Estimates, from a fitted model

For each compound: ML-estimated bandgap [eV]; ML-estimated bulk modulus [gigapascals]; ML-estimated enthalpy of formation [eV per atom]; ML-estimated mean atomic volume [Å³ per atom]
O3Sr is 3.74 70 -1.6 13.41
BaCu1.9Ag0.1SnS4 is 1.99 54 -0.9 23.2
As2CeK2O8 is 2.67 46.3 -2.3 16.20
InAs0.8S0.2 (F-43m) is 0.58 57 -0.36 27.6
NaAgHgGeSe4 is 1.46 34.7 -0.45 26.2
Cs1.95Rb0.05MgGe3Se8 is 2.15 18.0 -0.8 31.1
C0.2La0.8N is 2.27 104 -1.4 16.65
Cd0.32Hg0.68Te is 0.22 41.6 -0.27 33.7
CdIn1.7Al0.3Se4 is 1.92 36.9 -0.72 27.8
Tm2HgS4 is 1.98 74 -1.7 24.1
HfPbSe3 is 0.91 34.5 -1.1 26.3
BaGa2SnTe6 is 0.87 25.0 -0.70 34.3
BaCdGeS4 is 3.31 35.1 -1.2 26.2
HS2Yb is 2.66 53 -1.5 17.73
InAs0.51P0.49 is 0.87 63 -0.33 26.5
Ca2.2Sn0.8O4 is 4.90 125 -2.9 13.21